Predictions of a model fitted to DFT (not calculations).

With ML-r²SCAN+rVV10, we obtain for an isolated Fe impurity in Sb in R-3m a heat of solution from its element of 1.74 eV.
With ML-r2SCAN, we obtain for Sm2Al16Fe7Tc in P1 a bulk modulus of 111 GPa.
Calculations on Br_Se in Te2Se in P6_3mc with ML-HSE06 (remark: further charges may be stable) yield a transition level above valence band (+1/0) of 0.80 eV.
Calculations on the (112) surface of Li2BeSiC2 in I-42d with ML-r2SCAN yield an ionization potential of 3.39 eV.
Calculations on KRbIn2W4O16 in P1 with ML-r2SCAN yield an electronic permittivity by r2SCAN of 3.80.
Calculations on TlMn2S4 in P2/m with ML-r2SCAN yield a formation energy of -0.78 eV/atom.
With ML-r2SCAN, we obtain for Sr9Ca3Tl16O36 in P2/m (at 300 K) an isotopically pure lattice thermal conductivity of 2.31 W/(m K).
With ML-r2SCAN, we obtain for the (10-10) facet of Al6Fe5Sn4Os15 in P-3m1 a work function of 4.68 eV.
With ML-r2SCAN, we obtain for the (11-20) surface of ThTcCo3 in P-6m2 a surface energy of 1.90 J/m2.
Calculations on PoO2 in P-3m1 with ML-optB86b-vdW yield a formation energy of -0.84 eV/atom.
Calculations on vacancy-mediated bismuth self-diffusion in BiAuO2 in Cmcm (ion charge: 2, path: the easiest) with ML-r²SCAN on a learned potential's paths yield a migration barrier of 1.79 eV.
Calculations on C_O in AlSiO3 in P-31m with ML-r²SCAN with HSE06 band edges (remark: further charges may be stable) yield a transition level above valence band (+1/0) of 1.62 eV.
With ML-r²SCAN+rVV10 with HSE06 band edges, we obtain for 1L ZrS3/Td-WTe2 (remark: this method failed a lab check) an electron barrier of 0.20 eV.
Calculations on La28Ti3Sn7Ge22N in Pmma with ML-r2SCAN yield a plasma frequency of 1.33 eV.
Calculations on ScSnO3 in Pnma with ML-r²SCAN+rVV10 yield a predicted band gap of 1.88 eV.
Calculations on F-43m ZnTe(110) on R-3m Ca2PI(0001), fit 2 with ML-r²SCAN+rVV10 (remark: this method failed a lab check) yield a work of separation of 0.18 J/m².